Predictions of a model fitted to DFT for possibly hypothetical materials.

When Gd$_3$Ga (space group #62) is calculated with ML-r2SCAN, the degree of transport spin polarisation is 33 %. When BaCa2V2O8 (space group R-3) (at 300 K) is calculated with ML-r2SCAN, the heat-capacity-weighted anharmonic phonon linewidth as a percentage of frequency is 3.4. When MgGeAsP (space group #9) (at 300 K) is calculated with ML-r2SCAN, the median lifetime of the phonons responsible for heat conduction is 58 ps. When La2MnV3AgPt9 (space group P-3m1) is calculated with ML-r2SCAN, the total DOS at the Fermi energy calculated with SOC is 0.62 per eV per atom. When ZnScAlTiO$_6$ (space group #10) is calculated with ML-r2SCAN, the predicted minimum direct band gap is 3.3 eV. We ran ML-r2SCAN + spin-orbit coupling on NaC$_4$O$_3$SF$_9$ (space group #2) and found that its magnitude of the conduction-band spin splitting is 0 meV. When YSrMn$_{10}$ (space group #121) is calculated with ML-r2SCAN, the ε$_1$ at 633 nm is 1. When TiMn$_4$Y$_4$ (space group #139) is calculated with ML-r2SCAN, the spectral reflectance R(λ) at 450 nm is 45 %. We ran ML-DD-r2SCANH with spin-orbit coupling on Ca$_2$BeZn$_3$P$_4$ (space group #2) and found that its minimum direct energy gap less the fundamental gap with the dielectric-dependent hybrid DD-r²SCANH is 0.15 eV. We ran ML-r2SCAN on Ti$_{15}$As$_{16}$ (space group #225) and found that its second-order elastic constant C$_{11}$ is 213 GPa. We ran ML-r2SCAN+rVV10 shifted to the HSE06 gap on Fr$_9$Rb$_4$EuI$_3$Cl$_{12}$ (space group #14) and found that its real part of the complex refractive index at 589 nm is 1.6. When Y$_2$HfC (space group #166) is calculated with ML-r2SCAN, the fraction of daylight transmitted by a 10-nm-thick film is 41 %.